Machine-learning estimates, not calculations

surrogate r2SCAN+rVV10 gives RhSi(100)/Mo₂N(001) an interface separation energy of 2.89 J/m².
surrogate r2SCAN+rVV10 gives P4/nmm ZrS(001) on Fm-3m SrF2(111) (remark: this method failed a lab check: work of separation) an interface separation energy of 0.58 J/m².
surrogate r2SCAN+rVV10 predicts that Pd₄S(110)/W₂B(001) has an interface separation energy of 4.81 J/m².
surrogate r2SCAN+rVV10 predicts that Be(0001)/rhombohedral MoS₂(0001) (remark: this method failed a lab check: work of separation) has an interface separation energy of 0.32 J/m².
surrogate r2SCAN+rVV10 gives Ba₂PbO₄(110)/ZnSnF₆(011̄2) an interface separation energy of 0.98 J/m².
surrogate r2SCAN+rVV10 gives V₃Sb(111)/CaAgP(101̄0) (remark: this method failed a lab check: work of separation) an interface separation energy of 2.75 J/m².
surrogate r2SCAN+rVV10 gives Zr₅Ge₃(0001)/Ge₄As₂Te₇(0001) (remark: this method failed a lab check: work of separation) an interface separation energy of 2.53 J/m².
surrogate r2SCAN+rVV10 predicts that Ce(111) deposited on V-terminated VB₂(0001) (aluminium diboride type) (remark: this method has passed no lab check, and failed one on pairs that react) has a work of interfacial separation per unit area of 3.35 J/m².
surrogate r2SCAN+rVV10 predicts that LiZnN(110)/MgV₂O₆(001) has an interface separation energy of 1.51 J/m².
surrogate r2SCAN+rVV10 predicts that CoSn₂(101)/ScAl₃(100) has an interface separation energy of 1.74 J/m².
surrogate r2SCAN+rVV10 gives FeNi₃(100)/Cu(111) an interface separation energy of 3.88 J/m².
surrogate r2SCAN+rVV10 gives P63/mmc Re(0001) on F-43m InP(100) (remark: this method failed a lab check: work of separation) an interface separation energy of 3.18 J/m².